Estimated by a model fitted to DFT

Within ML-estimated r2SCAN+rVV10, the NaTaO3(001) (orthorhombic perovskite structure)/V(110) interface (remark: this method failed a lab check: a work of adhesion's change between two substrates) is found to have a work of separation of 2.5 J/m².
Within ML-estimated r2SCAN+rVV10, F-43m BeS(110) on R-3c AlF3(01-12) is found to have a work of separation of 0.9 J/m².
Within ML-estimated r2SCAN+rVV10, TiSi2(021) [Cmcm] on top of PrCd(110) [Pm-3m] is found to have a work of separation of 2.3 J/m².
Hf2S(10-12) [P63/mmc] on top of ScSi(111) [Cmcm] was studied in ML-estimated r2SCAN+rVV10, where its work of separation equals 2.7 J/m².
Within ML-estimated r2SCAN+rVV10, VTc(100) [Pm-3m] on top of BaBiO3(111) [C2/m] (remark: this method failed a lab check: work of separation) is found to have a work of separation of 4 J/m².
P63/mmc Re(10-11) on P6/mmm SrAg5(0001) was studied in ML-estimated r2SCAN+rVV10, where its work of separation equals 3.1 J/m².
Within ML-estimated r2SCAN+rVV10, ScS(100) [Fm-3m] on top of SrO2(001) [I4/mmm] (remark: this method failed a lab check: work of separation) is found to have a work of separation of 4.4 J/m².
Hf3AlN(021) [Cmcm] on top of NiGe(011) [Pnma] was studied in ML-estimated r2SCAN+rVV10, where its work of separation equals 3.6 J/m².
Within ML-estimated r2SCAN+rVV10, Cr3Si(100) [Pm-3n] on top of RhTe(10-10) [P63/mmc] is found to have a work of separation of 2.6 J/m².
the Ta-terminated TaN(0001) (tungsten carbide structure)/Sr(001) interface was studied in ML-estimated r2SCAN+rVV10 (remark: this method has passed no lab check, and failed one on pairs that react), where its work of separation equals 2.1 J/m².
Within ML-estimated r2SCAN+rVV10, P6/mmm ThIr5(11-21) on Fm-3m RbBr(110) (remark: this method failed a lab check: work of separation) is found to have a work of separation of 0.7 J/m².
Within ML-estimated r2SCAN+rVV10, the SrHfO3(001) (orthorhombic perovskite structure)/Re(0001) interface (remark: this method failed a lab check: a work of adhesion's change between two substrates) is found to have a work of separation of 1.6 J/m².
TaN(10-11) [P-62m] on top of HfB12(100) [Fm-3m] was studied in ML-estimated r2SCAN+rVV10, where its work of separation equals 3.5 J/m².
Mo(110) on VSi2(0001) (C40 structure) was studied in ML-estimated r2SCAN+rVV10 (remark: this method has passed no lab check, and failed one on pairs that react), where its work of separation equals 5 J/m².
Within ML-estimated r2SCAN+rVV10, SrTl(110) [Pm-3m] on top of CaTi2O4(001) [Cmcm] is found to have a work of separation of 1.2 J/m².
IrO2(110) [P42/mnm] on top of NbB(001) [Cmcm] was studied in ML-estimated r2SCAN+rVV10, where its work of separation equals 4.2 J/m².
Within ML-estimated r2SCAN+rVV10, ErMg(100) [Pm-3m] on top of BN(110) [F-43m] (remark: this method failed a lab check: work of separation) is found to have a work of separation of 2.4 J/m².
Dy(0001) [P63/mmc] on top of MoTe2(0001) [P63/mmc] was studied in ML-estimated r2SCAN+rVV10 (remark: this method failed a lab check: work of separation), where its work of separation equals 1.7 J/m².
Within ML-estimated r2SCAN+rVV10, Pm-3m AuZn(100) on P3121 BeF2(10-11) (remark: this method failed a lab check: work of separation) is found to have a work of separation of 0.6 J/m².
Within ML-estimated r2SCAN+rVV10, the TaB(101) (CrB structure)/La(111) interface (remark: this method has passed no lab check, and failed one on pairs that react) is found to have a work of separation of 3 J/m².
the C(0001) (graphite structure)/Tl(0001) interface was studied in ML-estimated r2SCAN+rVV10 (remark: this method failed its lab check), where its work of separation equals 0.4 J/m².